Pd₃B on AlGaN₂(0001̄) by ML-r²SCAN => interface energy per unit area 1.75 J m⁻²
V3Si on AlGaSb2(110) by ML-r²SCAN => interface energy per unit area 1.18 J m⁻²
VNi₃ on α-Ga₂O₃(0001) by ML-r²SCAN => interface energy per unit area 0.74 J m⁻²
La on InGaP2(001) by ML-r²SCAN => interface energy per unit area -3.87 J m⁻²
Er₃Si₅ on α-Ga₂O₃(0001) by ML-r²SCAN => interface energy per unit area -4.42 J m⁻²
Pd₅B₂ on ZnTe(001) by ML-r²SCAN => interface energy per unit area 0.72 J m⁻²
MoSi2 on β-Ga2O3(001) by ML-r²SCAN => interface energy per unit area 1.72 J m⁻²
FeB₄ on SiGe(001) by ML-r²SCAN => interface energy per unit area 1.58 J m⁻²